- AgNbS₃ in Pnma, vacant Ag site (Va_Ag), in the growth that favours it most: ML-r2SCAN with HSE06 band edges (remark: further charges may be stable) energy of defect formation with the Fermi level at the gap centre 0.5 eV
- SrₓPb₁₋ₓSnO₃ (x = 0.5)/BaₓCa₁₋ₓSnO₃ (x = 0.5) interface, strained to K₀.₅Na₀.₅Ta₀.₅Nb₀.₅O₃ (001): an ML model of a dielectric-dependent hybrid+SOC (remark: this method failed a lab check) conduction band offset (second layer relative to the first layer) -0.4 eV
- Sc₂Mg₁₁Si in P3̄m1: ML-DFT (r2SCAN) estimated electronic band gap 0.0 eV
- melt-quenched amorphous As₀.₄₂Te₀.₄₁Se₀.₁₇: ML-r2SCAN with HSE06's shift (remark: a learned potential made the glass; this method failed a lab check) estimated optical gap E_opt from Tauc extrapolation 0.8 eV
- AgAu₅Sb₆ in C2/m: ML-DFT (r2SCAN) E_f 0.0 eV atom⁻¹
- K₂MnSnTe₄ in I4̄2m: ML-hybrid DFT (HSE06) estimated electronic band gap 1.5 eV
- lead titanate/barium germanate interface, strained to PbSnO₃ (001): an ML model of a dielectric-dependent hybrid+SOC (remark: this method failed a lab check) conduction band offset (second layer relative to the first layer) -1.7 eV
- Cu₂Cd₃Br₈ in C2/m: ML-GW (G0W0 from HSE06) estimated electronic band gap 3.3 eV
- Ca₇GdSnSb₂Ru in Cm: ML-r2SCAN+rVV10 shear modulus 23 GPa
- amorphous Ge44Al43Si13 oxynitride with 40% N: ML-r2SCAN with HSE06's shift (remark: a learned potential made the glass; this method failed a lab check) estimated optical gap E_opt from Tauc extrapolation 4.0 eV
- NaRe₃Se₄Cl₂ in I4/mmm, vacant Cl site (Va_Cl): ML-hybrid DFT (HSE06) (remark: further charges may be stable) transition level ε(+1/0) measured from the VBM 1.3 eV
- beryllium aluminium oxide in R3̄, Br replacing O (Br_O), in the growth that favours it most: ML-r2SCAN with HSE06 band edges (remark: further charges may be stable) energy of defect formation with the Fermi level at the gap centre 1.9 eV